Rough figures, taken from calculations and perturbed at random

When the silicon–tantalum complex (Si_Hf–Ta_Hf) in hafnium oxide in Pca2_1 is calculated with approximate hybrid DFT (HSE06) (remark: some electrons of Si_Hf–Ta_Hf(-7) may be the host's own; Si_Hf–Ta_Hf(-7) may not be converged; some electrons of Ta_Hf(-5) may be the host's own; Ta_Hf(-5) may not be converged), the complex binding energy (> 0 is attractive) for Si_Hf²⁻ + Ta_Hf⁵⁻ ⇌ (Si_Hf-Ta_Hf)⁷⁻ is -0.77 eV.
We ran approximate hybrid DFT (HSE06) on a silicon vacancy (V_Si) in silicon and found that its trap level E_t − E_v (2+/+) is 0.41 eV.
We ran approximate hybrid DFT (HSE06) on the carbon–fluorine complex (C_O–F_i) in monoclinic zirconia in P2_1/c (remark: C_O–F_i(-1) can rearrange into a lower defect; the host may rearrange around C_O–F_i(-1); C_O–F_i can rearrange into a lower defect; F_i can rearrange into a lower defect) and found that its complex binding energy (> 0 is attractive) for C_O⁰ + F_i⁻ ⇌ (C_O-F_i)⁻ is 1.99 eV.
We ran approximate hybrid DFT (HSE06) on the nitrogen–yttrium complex (N_O–Y_Zr) in HZO in Pc (an ordered alloy) and found that its trap depth E_c − E_t (+/0) is 3.46 eV.
When iron diffusing interstitially in aluminum nitride (q = +2) is calculated with approximate DFT (r2SCAN) (remark: At the highest saddle the closed shell isn't the lowest electronic state; If the spin changes on the way, to 4 unpaired electrons, the barrier in r2SCAN could be as low as 1.30 eV; In HSE06 the form with 4 unpaired electrons is 0.10 eV lower, and its own barrier is 1.11 eV; If the spin changes on the way, to 2 unpaired electrons, the barrier in r2SCAN in the smaller cell could be as low as 1.97 eV), the barrier to migration along the (0 0 1) plane is 3.53 eV.